formula, space group, theory, birefringence at long wavelengths
TiSe2O5, C2/c, ML-r²SCAN+U+rVV10 shifted to the HSE06 gap, 0.249